formula  symmetry  theory  shear modulus [GPa]
K4In4Bi2SbAs5  Amm2  ML-r2SCAN+rVV10  16
GdAl2  P63/mmc  ML-r2SCAN meta-GGA  61
Cs5InPb8  R-3m  ML-r2SCAN+rVV10  7
Nb6SnSb  Pm-3  ML-r2SCAN meta-GGA  62